These calculated values have been blurred a little, so none is exact

- crystalline InGaZnO4, with Ga and Zn ordered in rows, nearest-neighbour configuration of substitutional N on the O site and the Sn-on-In substitution: approximate HSE06 (remark: N_O–Sn_In(+5) may not be converged) +5/+1 thermodynamic level (from VBM) 0.74 eV
- α-Al2O3 (R-3c), vacant O site: approximate HSE06 ε(0/-2) − E_V 7.75 eV
- polar orthorhombic HfO2, O monovacancy in the first coordination shell of an extra H atom between lattice sites: approximate HSE06 Fermi-level-dependent binding energy at the host's own trapped hole's level 0.19 eV
- β-Ga2O3 (C2/m), zinc substituting for gallium beside a magnesium atom occupying a gallium site: approximate HSE06 0/-1 thermodynamic level below the CBM 3.12 eV
- wurtzite AlN, N vacancy with the Si-on-Al substitution as its nearest neighbour: approximate HSE06 (remark: Si_Al–v_N(+4) may not be converged) charge transition level (+4/+2) below the conduction band minimum 5.15 eV
- La2O3 (P-3m1), Ta in interstitial configuration in the +2 charge state, hexagonal, unpaired electrons: 3: approximate r2SCAN diffusion barrier (within the (0 0 1) plane) 2.21 eV
- HfZrO4 (Pc), substitutional Al on the Hf sublattice next to a Ta atom occupying a Hf site, an ordered alloy: approximate HSE06 (remark: some electrons of Al_Hf–Ta_Hf(-4) may be the host's own; Al_Hf–Ta_Hf(-4) may not be converged; some electrons of Al_Hf–Ta_Hf(-5) may be the host's own; Al_Hf–Ta_Hf(-5) may not be converged) ε(-4/-5) referenced to the valence band edge 5.16 eV
- c-Si, Ag on Si's site next to interstitial H: approximate HSE06 binding energy of the pair in charge state +1 0.79 eV
- alpha-quartz SiO2 (P3221), Zr on Si's site next to Zr on Si's site: approximate HSE06 stabilization energy of the pair in Zr_Si(0) + Zr_Si(0) → Zr_Si–Zr_Si(0) -0.5 eV
- 3C-SiC, Al on Si's site next to a vacancy of C: approximate HSE06 stabilization energy of the pair in Al_Si(-1) + v_C(+2) → Al_Si–v_C(+1) 1.57 eV
- wurtzite GaN (P63mc), Cd_Ga substitutional defect directly beside As on the N sublattice: approximate HSE06 (remark: As_N–Cd_Ga(+3) can rearrange into a lower defect; As_N–Cd_Ga can rearrange into a lower defect) charge-conserving binding energy for As_N(+1) + Cd_Ga(+1) + h⁺ → As_N–Cd_Ga(+3) 1.43 eV